formula  symmetry  functional  mean polar LO phonon energy [meV]
Co4Bi4SeS3O24  P-1  ML-r2SCAN+U  46.0
Tb2O2(TeO4)  C2/c, No. 15  ML-r2SCAN  59.1
KNb(PO4)2  C2/m, No. 12  ML-r2SCAN  68.4
Ni5(PO4)3F  P6_3/m, No. 176  ML-r2SCAN  69.1
SrLa2Se4  I-42d  ML-r2SCAN+rVV10 and r2SCAN  24.0
NaSCN·2H2O  P-1, No. 2  ML-r2SCAN+rVV10 and r2SCAN  39.8
BaGd2S4  Pnma, No. 62  ML-r2SCAN+rVV10 and r2SCAN  35.1
yttrium oxybromide  Pmmn, No. 59  ML-r2SCAN+rVV10 and r2SCAN  41.0
Ce8UIr3O24  I4_1/amd, No. 141  ML-r2SCAN+rVV10 and r2SCAN  57.2
SrMg2CrN4  Pmn2_1, No. 31  ML-r2SCAN  64.0
Ba2ScAlO5  Ima2, No. 46  ML-r2SCAN  58.5
Ca2LaNbO6  Pc, No. 7  ML-r2SCAN  66.8
potassium tetrafluoroiodate  Immm, No. 71  ML-r2SCAN  34.6
Ba8Zr3Sb4O24  Pm-3m, No. 221  ML-r2SCAN  62.7
InGeO3  Pm, No. 6  ML-r2SCAN  61.3
RePSe  P213  ML-r2SCAN  35.4